Machine-learning estimates, not calculations

Li (110)/MgF<sub>2</sub> (100) interface
functional: ML-r²SCAN+rVV10
remark: this method failed a lab check: a work of adhesion's change between two substrates
work of separation: 0.6 J/m²

Sr (111)/RhSi (001) interface
functional: ML-r²SCAN+rVV10
remark: this method has passed no lab check, and failed one on pairs that react
work of separation: 2 J/m²

YSi<sub>2</sub> (11-20) (P6/mmm) deposited on HoRh (111) (Pm-3m)
functional: ML-r²SCAN+rVV10
work of separation: 3.2 J/m²

Co (0001)/WO<sub>2</sub> (100) interface
functional: ML-r²SCAN+rVV10
remark: this method has passed no lab check, and failed one on pairs that react
work of separation: 2.2 J/m²

AgBr (100) (Fm-3m) deposited on NaInSe<sub>2</sub> (10-14) (R-3m)
functional: ML-r²SCAN+rVV10
work of separation: 0.7 J/m²

P63/m PrBr3(10-10) on R-3m RbPrSe2(10-11)
functional: ML-r²SCAN+rVV10
work of separation: 0.3 J/m²

Pm-3m YZn(111) on P4/mbm Hf3Si2(100)
functional: ML-r²SCAN+rVV10
work of separation: 3 J/m²

Pt (111) (Fm-3m) deposited on V<sub>2</sub>O<sub>5</sub> (001) (P2<sub>1</sub>/m)
functional: ML-r²SCAN+rVV10
remark: this method failed a lab check: work of separation
work of separation: 0.7 J/m²

Ti (0001)/Mo<sub>2</sub>N (100) interface
functional: ML-r²SCAN+rVV10
remark: this method has passed no lab check, and failed one on pairs that react
work of separation: 4.6 J/m²

LaSn<sub>3</sub> (100) (Pm-3m) deposited on Li (110) (Im-3m)
functional: ML-r²SCAN+rVV10
work of separation: 1.6 J/m²

CuPd (110)/Ti-terminated Ti<sub>5</sub>Si<sub>3</sub> (10−11) interface
functional: ML-r²SCAN+rVV10
remark: this method has passed no lab check, and failed one on pairs that react
work of separation: 4.1 J/m²

Ag<sub>2</sub>BaS<sub>2</sub> (0001) (P-3m1) deposited on CuPN<sub>2</sub> (100) (I-42d)
functional: ML-r²SCAN+rVV10
work of separation: 1.4 J/m²

Fd-3m HfMo2(110) on Ibam Ba2ZnBi2(011)
functional: ML-r²SCAN+rVV10
remark: this method failed a lab check: work of separation
work of separation: 2 J/m²

F-43m CdSe(110) on F-43m TiNiSn(110)
functional: ML-r²SCAN+rVV10
work of separation: 2 J/m²

Fm-3m ThGe(100) on R-3m NiBr2(0001)
functional: ML-r²SCAN+rVV10
remark: this method failed a lab check: work of separation
work of separation: 0.4 J/m²

Sc (0001)/LaAlO<sub>3</sub> (10−10) interface
functional: ML-r²SCAN+rVV10
remark: this method failed a lab check: a work of adhesion's change between two substrates
work of separation: 2.6 J/m²

Rh (001)/LiCl (110) interface
functional: ML-r²SCAN+rVV10
remark: this method failed a lab check: a work of adhesion's change between two substrates
work of separation: 0.8 J/m²

AuSn (10-11) (P6<sub>3</sub>/mmc) deposited on LaAsTe (101) (Pnma)
functional: ML-r²SCAN+rVV10
remark: this method failed a lab check: work of separation
work of separation: 1.1 J/m²

Fm-3m KBr(110) on Cc Cu2SnS3(010)
functional: ML-r²SCAN+rVV10
work of separation: 0.4 J/m²

Mo<sub>5</sub>Si<sub>3</sub> (100) (I4/mcm) deposited on MgCN<sub>2</sub> (11-20) (R-3m)
functional: ML-r²SCAN+rVV10
remark: this method failed a lab check: work of separation
work of separation: 0.9 J/m²

La (0001) (P6<sub>3</sub>/mmc) deposited on Mo<sub>3</sub>Si (100) (Pm-3n)
functional: ML-r²SCAN+rVV10
work of separation: 3.2 J/m²

Au (001)/VN (001) interface
functional: ML-r²SCAN+rVV10
remark: this method has passed no lab check, and failed one on pairs that react
work of separation: 1.6 J/m²

TiTe<sub>2</sub> (0001) (P-3m1) deposited on MgMoN<sub>2</sub> (0001) (P6<sub>3</sub>/mmc)
functional: ML-r²SCAN+rVV10
remark: this method failed a lab check: work of separation
work of separation: 1.3 J/m²

CaAl<sub>4</sub>O<sub>7</sub> (100) (C2/c) deposited on SrAl<sub>4</sub>O<sub>7</sub> (100) (C2/c)
functional: ML-r²SCAN+rVV10
work of separation: 2.4 J/m²